Estimates, from a fitted model

For each compound: ML-estimated volume per atom V₀ [Å³ per atom]; ML-estimated melting temperature T_m [K]; ML-estimated elastic modulus [GPa]; ML-estimated Debye temperature [K]
Hg0.4Cd0.6S = 25, 1297, 47.2, 190
CaO2C2N2 = 11.3, 1059, 76, 450
Sr5Ce2N6 = 18.9, 1638, 105, 320
Li0.3Zn0.5Ge1.7Ga0.5N3 = 11.7, 1677, 222, 570
YGa3Pt2 = 17.4, 1540, 149, 290
RbOsGe3Cl3O3 = 23, 792, 30.3, 180
Cu8SnS6 = 16.8, 1231, 67, 270
Rb0.6Cs0.4N3 = 19.9, 616, 22.3, 200
Er0.5Y0.5Pt2 = 18.2, 2308, 195, 260
Co5Te4Br2O12 = 15.7, 1169, 64, 270
Nd3Li3B7H9O21 = 9.5, 1033, 88, 480
Ba2C(NCl)2 = 23, 1149, 31.6, 190
ordered Rb0.5Na0.5O = 16.8, 887, 48.4, 310
Ce2CuRhO6 = 12.1, 1815, 131, 360
NaSr4B3O9 = 13.0, 1670, 89, 410
Pb9I2O8F16 = 16.4, 836, 38.9, 180